ML estimates for real and hypothetical materials (not calculations).

[ML-r2SCAN+rVV10 and r2SCAN] MgMoWO6 (P21212, no. 18): maximum thickness-shear electromechanical coupling coefficient k² = 0.3 %